GaN–amorphous Ta0.7Sc0.3O2.2 interface by ML-r2SCAN with hybrid band edges (remark: a learned potential made the glass; this method failed a lab check) => electron barrier 1.5 eV
4H-SiC–amorphous Si0.7Be0.3O1.7 interface by ML-r2SCAN with hybrid band edges (remark: a learned potential made the glass; this method failed a lab check) => electron barrier 2.8 eV
Ga2AsP–amorphous Ta0.8Sc0.2O2.3 interface by ML-r2SCAN with hybrid band edges (remark: a learned potential made the glass; this method failed a lab check) => electron barrier 0.9 eV
InGaP2–amorphous Ta0.9Nb0.1O2.5 interface by ML-r2SCAN with hybrid band edges (remark: a learned potential made the glass; this method failed a lab check) => electron barrier 1.0 eV